Surrogate-model predictions

Within ML-predicted r2SCAN+rVV10, a film of 413 MAX phase AlTi$_{4}$N$_{3}$(0001) on hexagonal TaB$_{2}$(10$\bar{1}$1) is found to have a work of separation per unit area of 4.71 J/m^2. a film of cubic SrTl(110) on monoclinic Sc$_{2}$Si$_{2}$O$_{7}$(010) was studied in ML-predicted r2SCAN+rVV10 (remark: this method failed a lab check: work of separation), where its work of separation per unit area equals 1.06 J/m^2. Within ML-predicted r2SCAN+rVV10, Fm-3m Pt(111) on P-3m1 SnSe2(0001) (remark: this method failed a lab check: work of separation) is found to have a work of separation per unit area of 1.64 J/m^2. Within ML-predicted r2SCAN+rVV10, a film of cubic Xe(110) on tetragonal PbTiO$_{3}$(100) is found to have a work of separation per unit area of 0.21 J/m^2. a film of cubic Rb$_{2}$SnCl$_{6}$(111) on cubic Cs$_{2}$TeCl$_{6}$(111) was studied in ML-predicted r2SCAN+rVV10, where its work of separation per unit area equals 0.3 J/m^2. Within ML-predicted r2SCAN+rVV10, R-3m KHoS2(0001) on Fm-3m CaF2(110) is found to have a work of separation per unit area of 0.29 J/m^2. Within ML-predicted r2SCAN+rVV10, a film of rhombohedral PtTe(0001) on cubic GaP(111)A (remark: this method failed a lab check: work of separation) is found to have a work of separation per unit area of 0.67 J/m^2. Within ML-predicted r2SCAN+rVV10, a film of cubic LaRu$_{2}$(110) on tetragonal AlGaAs$_{2}$(112) [zincblende (110)] (remark: this method failed a lab check: work of separation) is found to have a work of separation per unit area of 2.34 J/m^2. the Mg(0001)/anti-anatase-structured Mo$_{2}$N(001) interface was studied in ML-predicted r2SCAN+rVV10 (remark: this method has passed no lab check, and failed one on pairs that react), where its interface separation energy equals 2.43 J/m^2. Within ML-predicted r2SCAN+rVV10, a film of face-centered cubic Pt(100) on cubic InP(100) (remark: this method failed a lab check: work of separation) is found to have a work of separation per unit area of 3.83 J/m^2. Within ML-predicted r2SCAN+rVV10, a film of orthorhombic Ru$_{2}$Si(010) on cubic C(100) (remark: this method failed a lab check: work of separation) is found to have a work of separation per unit area of 4.4 J/m^2. P6/mmm ThIr5(0001) on P312 SrGeTeO6(11-20) was studied in ML-predicted r2SCAN+rVV10 (remark: this method failed a lab check: work of separation), where its work of separation per unit area equals 2.88 J/m^2. Within ML-predicted r2SCAN+rVV10, a film of trigonal ZrTe$_{2}$(0001) on cubic TaN(100) is found to have a work of separation per unit area of 1.03 J/m^2. Within ML-predicted r2SCAN+rVV10, a film of tetragonal BaZrN$_{2}$(001) on rhombohedral KNdS$_{2}$(10$\bar{1}$4) is found to have a work of separation per unit area of 1.08 J/m^2. Within ML-predicted r2SCAN+rVV10, the Pd(111)/fluorite-structured CoSi$_{2}$(110) interface (remark: this method has passed no lab check, and failed one on pairs that react) is found to have an interface separation energy of 4.24 J/m^2. a film of NaCl-type LuN(100) on trigonal BaMg$_{2}$Sb$_{2}$(0001) was studied in ML-predicted r2SCAN+rVV10, where its work of separation per unit area equals 0.97 J/m^2. Within ML-predicted r2SCAN+rVV10, a film of cubic Ir(110) on cubic Laves phase YNi$_{2}$(110) is found to have a work of separation per unit area of 4.99 J/m^2. a film of orthorhombic InI(001) on marcasite-type OsSb$_{2}$(110) was studied in ML-predicted r2SCAN+rVV10, where its work of separation per unit area equals 0.81 J/m^2. a film of orthorhombic CoGe$_{2}$(111) on C54 RuAl$_{2}$(111) was studied in ML-predicted r2SCAN+rVV10 (remark: this method failed a lab check: work of separation), where its work of separation per unit area equals 2.56 J/m^2. a film of ζ-Fe2N-type W$_{2}$C(010) on antifluorite K$_{2}$Te(110) was studied in ML-predicted r2SCAN+rVV10 (remark: this method failed a lab check: work of separation), where its work of separation per unit area equals 1.31 J/m^2. a film of tetragonal Mo$_{3}$B$_{2}$(110) on α-Ta(100) was studied in ML-predicted r2SCAN+rVV10, where its work of separation per unit area equals 5.86 J/m^2. Within ML-predicted r2SCAN+rVV10, a film of cubic FeCo(110) on cubic BaNbO$_{3}$(100) is found to have a work of separation per unit area of 2.71 J/m^2. Within ML-predicted r2SCAN+rVV10, Cu3Au(111) on C(001) (diamond structure) (remark: this method failed its lab check) is found to have an interface separation energy of 2.32 J/m^2. Within ML-predicted r2SCAN+rVV10, a film of cubic Co$_{2}$MnSi(111) on rhombohedral MgAl$_{2}$Se$_{4}$(0001) (remark: this method failed a lab check: work of separation) is found to have a work of separation per unit area of 0.84 J/m^2.